Estimates for ideal, clean interfaces

ML-predicted r2SCAN+rVV10 predicts that TaNi2(001) (I4/mmm) on top of YGa2(11-20) (P6/mmm) has a work of separation W_sep of 3.49 J/m2.
ML-predicted r2SCAN+rVV10 predicts that AlB2(0001) (P6/mmm) on top of Sr4P2O(001) (I4/mmm) (remark: this method failed a lab check: work of separation) has a work of separation W_sep of 1.41 J/m2.
ML-predicted r2SCAN+rVV10 gives NbP(001) (I41md) on top of K2Se3(010) (Cmc21) (remark: this method failed a lab check: work of separation) a work of separation W_sep of 2.78 J/m2.
ML-predicted r2SCAN+rVV10 gives YbIn(110) (Pm-3m) on top of Ca2Ge(011) (Pnma) (remark: this method failed a lab check: work of separation) a work of separation W_sep of 1.35 J/m2.
ML-predicted r2SCAN+rVV10 predicts that Li3PO4(100) (Pnma) on top of Cu2CdSiS4(110) (Pmn21) has a work of separation W_sep of 0.37 J/m2.
ML-predicted r2SCAN+rVV10 gives Fm-3m Ac(100) on Fm-3m Co2MnSi(111) a work of separation W_sep of 3.18 J/m2.
ML-predicted r2SCAN+rVV10 predicts that BAs(110) (F-43m) on top of FeF2(001) (P42/mnm) has a work of separation W_sep of 0.91 J/m2.
ML-predicted r2SCAN+rVV10 gives Cr3C2(001) (Pnma) on top of AlInN2(110) (Pmc21) [wurtzite (10-10)] (remark: this method failed a lab check: work of separation) a work of separation W_sep of 3 J/m2.
ML-predicted r2SCAN+rVV10 predicts that Cc Cu2SnS3(010) on I-42d CuGaS2(110) has a work of separation W_sep of 1.2 J/m2.
ML-predicted r2SCAN+rVV10 predicts that Pb(001) on BaWO4(001) (scheelite structure) (remark: this method failed a lab check: a work of adhesion's change between two substrates) has a work of separation W_sep of 0.31 J/m2.
ML-predicted r2SCAN+rVV10 predicts that HgIn(01-12) (R-3m) on top of Ba2ZrO4(001) (I4/mmm) (remark: this method failed a lab check: work of separation) has a work of separation W_sep of 0.76 J/m2.
ML-predicted r2SCAN+rVV10 predicts that Ni2In3(01-11) (P-3m1) on top of Pd2Si(0001) (P-62m) has a work of separation W_sep of 2.39 J/m2.